## MgZr<sub>4</sub>Co<sub>5</sub> (space group P4/mmm)
ML-r²SCAN results
energy width ΔE of the hyperbolic window: 0.000 eV

## CdPt<sub>2</sub>Rh<sub>2</sub>PdAl<sub>3</sub> (space group Amm2)
ML-r²SCAN results
energy width ΔE of the hyperbolic window: 0.000 eV